Output of a DFT surrogate for materials that may not exist (not simulated directly).

ML-HSE06 + spin-orbit coupling run on ZnSe/MgS0.625Te0.375 on GaSb(001) (remark: this method failed a lab check) finished: VBM of the first layer relative to the second layer = 0.30 eV